# Predictions of a model fitted to DFT for materials that may not exist (not first-principles results)

## orthorhombic Ti3Bi2K2O10 in Aea2, #41
ML-r2SCAN+rVV10 results
predicted Eg: 2.9 eV